Machine-learning estimates for known or invented materials (not simulated directly):

When ZnZrSe2S in P-3m1 is calculated with ML-r²SCAN+rVV10, the κ_L (avg., isotopically pure, 300 K, r2SCAN-BTE) is 4.1 W/m·K.